# Estimates from a network trained on simulations for known or invented materials (not first-principles results)

When ZnAl2TeS3 (space group P1) is calculated with ML-r2SCAN, the high-frequency relative permittivity is 5.43. We ran ML-HSE06 on MnGe2P4 (space group No. 62) and found that its estimated bandgap is 0.26 eV. We ran ML-r2SCAN on amorphous B92La8 oxynitride with 12% N (remark: a learned potential made the glass) and found that its dielectric constant κ (static) is 5.49. When monoclinic As2Te3(100)/face-centered cubic Au(111) is calculated with ML-r2SCAN+rVV10 (remark: this method failed a lab check), the work per unit area to separate the interface into two free surfaces is 0.85 J/m².